Machine-learning estimates, not calculations

Compound & Theory & Remark & Work of separation [J m-2] \\
\hline
SrCaGe(001) with a BaPd(010) overlayer & estimated r²SCAN+rVV10 & this method failed a lab check: work of separation & 0.75 \\
NaMgAs(001) with a FeAs$_{2}$(101) overlayer & estimated r²SCAN+rVV10 & - & 0.67 \\
Im-3m V(110) on Cmcm ZrSi2(010) & estimated r²SCAN+rVV10 & - & 5.13 \\
BaTiF$_{6}$(11-20) with a TiSi$_{2}$(010) (Cmcm) overlayer & estimated r²SCAN+rVV10 & this method failed a lab check: work of separation & 1.04 \\
P63/mmc Ru(10-11) on Fddd TiSi2(111) & estimated r²SCAN+rVV10 & - & 4.64 \\
ZrTe(11-20) with a WB(001) overlayer & estimated r²SCAN+rVV10 & - & 2.47 \\
Na$_{2}$S$_{5}$(110) with a Pt(100) overlayer & estimated r²SCAN+rVV10 & this method failed a lab check: work of separation & 1.79 \\
ZrO$_{2}$(001) (tetragonal zirconia structure) with a Fe(110) overlayer & estimated r²SCAN+rVV10 & this method failed a lab check: a work of adhesion's change between two substrates & 1.82 \\
Pm-3m YPd3(110) on Fd-3m ZnGa2O4(110) & estimated r²SCAN+rVV10 & this method failed a lab check: work of separation & 2.32 \\
I4/mcm W2B(001) on C2/m Ni3Sn4(001) & estimated r²SCAN+rVV10 & - & 4.08 \\
Rb$_{2}$PtC$_{2}$(10-10) with a PrMg(100) overlayer & estimated r²SCAN+rVV10 & this method failed a lab check: work of separation & 0.25 \\
P42/mnm Bi2MgO6(101) on P-3m1 TiS2(0001) & estimated r²SCAN+rVV10 & - & 0.49 \\